Surrogate-model predictions for real and hypothetical materials (not calculations):

WMoO$_{6}$ (R3) | ML-r²SCAN | m$_{h}$* 2.77 m_0
Sn$_{12}$ZnCa$_{3}$O$_{32}$ (C2/m) | ML-HSE06 | E$_{form}$ -1.59 eV/atom
HoMnFe2 (R-3m), neutral Mn vacancy, Mn-rich | ML-r²SCAN | formation energy 1.66 eV
Ga$_{2}$AuMg$_{8}$(001) surface (C2/m) | an ML model of the study of adsorption in HSE06+D4 (starting from r²SCAN's structures) | HSE06+D4 adsorption energy of hydrogen -0.22 eV